Machine-learning estimates for materials that may not exist.

We ran ML-DFT (r2SCAN) on amorphous Sn$_{20.5}$Ta$_{11}$O$_{68.5}$ (remark: a learned potential made the glass) and found that its formation energy per atom is -2.24 eV per atom.

When amorphous Ni81Al19 oxide is calculated with ML-r2SCAN+rVV10 (remark: a learned potential made the glass), the density is 5.09 g/cc.

When AgRbSO$_4$ (P31c) is calculated with ML-DFT (r2SCAN), the effective mass of holes is 3.9 m0.

When amorphous Si$_{15.9}$La$_{13.1}$Ta$_{5.5}$O$_{65.4}$ is calculated with an ML model of a learned potential, the density is 4.90 g/cc.

When AgGeSbS (Pca2$_1$) is calculated with ML-r2SCANh, the static ε$_r$ is 13.9.

We ran ML-DFT (r2SCAN) on a neutral S vacancy in Sc2S3 (Ia-3) (S-rich) and found that its ΔE$_f$ is 4.24 eV.

When Ba$_6$Ti$_3$Nb$_9$Si$_2$Ag (P-6m2) is calculated with ML-DFT (r2SCAN), the ω$_p$ is 2.28 eV.

We ran ML-DFT (r2SCAN) on the (10-13) CuPd$_2$Nb surface (P6/mmm) and found that its surface energy per unit area is 2.02 J m⁻².

We ran ML-DFT (r2SCAN) on the (012) surface of HfPdAu2 (Pmmn) and found that its vacuum work function is 4.61 eV.

When amorphous B$_{29.9}$Ti$_{8.4}$O$_{61.7}$ is calculated with ML-DFT (r2SCAN) (remark: a learned potential made the glass), the ε$_s$ is 6.01.

We ran ML-r2SCAN+rVV10 with HSE06 band edges on Aem2 Bi2TeO5(100) on Pna21 MgSiN2(010) and found that its E$_v$(Bi$_2$TeO$_5$) - E$_v$(MgSiN$_2$) is -0.29 eV.

We ran ML-DFT (r2SCAN) on Cu$_6$Sc$_3$Mg$_4$Sr$_8$ (P-3m1) and found that its ΔE$_f$ is -0.02 eV per atom.

When the (101) Tm$_2$O$_2$CN$_2$ surface (I4/mcm) is calculated with ML-DFT (r2SCAN), the surface energy per unit area is 0.98 J m⁻².

We ran ML-DFT (r2SCAN) on Sc$_2$Mg$_{10}$N$_7$ (P-3m1) and found that its ΔE$_f$ is -1.04 eV per atom.

When Dy on Ba's site in BaSrCu2S3 (R3m) is calculated with ML-r2SCAN with HSE06 band edges (remark: further charges may be stable; 4f levels left out), the trap level E$_t$ − E$_v$ (0/+) is 2.01 eV.

When V on Li's site in Li5TaO5 (C2/m) (in the growth that favours it most) is calculated with ML-r2SCAN with HSE06 band edges (remark: further charges may be stable), the defect formation energy with E$_F$ halfway between the VBM and CBM is -0.57 eV.

We ran ML-r2SCAN+rVV10 on HfN(100) on AlPO$_4$(10-10) (remark: this method failed a lab check) and found that its W$_{sep}$ is 1.13 J m⁻².

When a film of ThRh$_3$(111) on GaPO$_4$(0001) is calculated with ML-r2SCAN+rVV10 with HSE06 band edges (remark: this method failed a lab check), the n-type SBH is 2.16 eV.

We ran ML-DFT (r2SCAN) on Ru$_4$V$_5$Sc (P4/mmm) and found that its ω$_p$ is 3.36 eV.

We ran ML-r2SCAN+U on Ni$_2$Sr$_3$BaH$_{12}$ (Cm) and found that its estimated band-gap energy is 1.26 eV.

When Bi$_2$Ca$_2$Ba$_2$Se (I4/mmm) is calculated with ML-r2SCAN+rVV10 (remark: without LO-TO splitting), the maximum zone-center phonon frequency (no LO-TO splitting) is 323 cm^-1.

We ran ML-RPBE on the (100) Pd$_3$AsGe$_3$Se$_2$ surface (Pbcn) and found that its adsorption energy of CO calculated with the RPBE functional is -0.30 eV.

When bilayer PbBi$_2$S$_4$ is calculated with ML-r2SCAN+rVV10 (remark: this method failed a lab check), the work of separation W$_{sep}$ is 0.280 J m⁻².

We ran ML-r2SCAN with HSE06 band edges on arsenic substituting for oxygen in Y$_2$BaO$_4$ (Pnma) (at the chemical potential limit most favorable to the defect) (remark: further charges may be stable) and found that its defect formation energy with E$_F$ halfway between the VBM and CBM is 3.30 eV.

When interstitial phosphorus in InAlAsP (P6$_3$/m) (at the chemical potential limit most favorable to the defect) is calculated with ML-r2SCAN+rVV10 with HSE06 band edges (remark: further charges may be stable), the defect formation energy with E$_F$ halfway between the VBM and CBM is 2.59 eV.

When amorphous Ta$_{32.4}$Hf$_4$O$_{12.7}$N$_{50.9}$ is calculated with ML-r2SCAN+rVV10 (remark: a learned potential made the glass), the Young's modulus is 163 GPa.

When Lu$_4$O$_2$NH$_5$ (P-42m) is calculated with ML-DFT (r2SCAN), the effective mass of holes is 1.07 m0.

When MnCu$_2$SiTe$_3$S (Cm) is calculated with ML-r2SCAN+rVV10, the mean κ$_{lat}$ at 300 K with no phonon–isotope scattering (r2SCAN phonon BTE) is 4.0 W/m·K.

We ran ML-DFT (r2SCAN) on Zr$_3$In$_3$Si$_{12}$NiIr$_{18}$ (P-6m2) and found that its ω$_p$ is 2.71 eV.

When YSc2HfO (P4/mmm) is calculated with ML-DFT (r2SCAN), the K$_0$ is 91 GPa.

When the (010) surface of ZnNiAu (Cmcm) is calculated with an ML model of the study of adsorption in HSE06 (starting from r2SCAN's structures), the F adsorption energy (HSE06) is 0.69 eV.

When the interface between ScB$_2$ and InAlAs$_2$(001) is calculated with ML-r2SCAN with HSE06 band edges (remark: this method failed a lab check), the n-type SBH is 0.44 eV.